Values estimated by a neural network for materials that may not exist (not calculations).

Within ML-r²SCAN+rVV10 with HSE06 band edges, antisite sulfur on the zinc sublattice in CaZn4S5 in P2_13, cubic (remark: further charges may be stable) is found to have a (+/0) level relative to the valence band maximum of 0.82 eV.

Within ML-r²SCAN+rVV10, TiRu(111)/LaNbO4(010) (remark: this method failed a lab check) is found to have a separation work of 1.77 J/m².

K2Ti3Be6Ga2Si5 in P4/mmm, tetragonal was studied in ML-r²SCAN, where its Drude plasma frequency equals 3.08 eV.

Within an ML model of the study of a defect (r²SCAN, against HSE06's band edges), aluminum replacing titanium in TiGeO4 in Cmmm, orthorhombic (remark: further charges may be stable) is found to have an E_f(defect) at E_F = (E_V + E_C)/2 for the most favorable chemical potentials of 0.43 eV.

CsY2Pd3Au3 in Pmm2, orthorhombic was studied in ML-r²SCAN, where its Drude plasma frequency equals 3.75 eV.

The (001) surface of TiNbB in Cmcm was studied in ML-r²SCAN+rVV10, where its electron work function equals 3.76 eV.

pyrochlore Y2Os2O7 was studied in ML-r²SCAN, where its estimated bandgap energy equals 0.03 eV.

Pm-3m SrZrO3(110) on P63mc CdS(11-20) was studied in ML-r²SCAN+rVV10 with HSE06 band edges, where its hole barrier from SrZrO3 into CdS equals -1.12 eV.

Within ML-r²SCAN+rVV10, a Bi2Te2S(10-10) slab in P-3c1, trigonal (from the bulk band edges) is found to have a valence band maximum below the vacuum level of 5.07 eV.

A dilute solid solution of niobium in face-centered cubic aluminium was studied in ML-r²SCAN, where its solution enthalpy referenced to the pure solute element equals -1.10 eV.

CaTa4O11(11-20) contacted by NdHg(111) was studied in ML-r²SCAN+rVV10 with HSE06 band edges (remark: this method failed a lab check; 4f levels left out), where its electron barrier height equals 0.61 eV.

Cu alloyed with Be (T = 800 K) was studied in ML-r²SCAN, where its segregation free energy at grain boundaries (ΔF_seg) equals -0.40 eV.

CsBa4B10O18ClF2 in P2_1/c, monoclinic was studied in ML-r²SCAN, where its hole mass equals 10.9 m_e.

a ScCoSn3(110) slab in Cmmm, orthorhombic was studied in an ML model of the study of adsorption in HSE06+D4 (starting from r²SCAN's structures), where its hydrogen adsorption energy E_ads at the HSE06-D4 level equals -0.61 eV.

Within ML-r²SCAN, a trizinc tellurate(110) slab in Ia-3, cubic is found to have a valence band maximum below the vacuum level of 6.58 eV.

a FePd5P(001) slab in P4/mmm, tetragonal was studied in ML-RPBE, where its E_ad of H using RPBE equals -0.28 eV.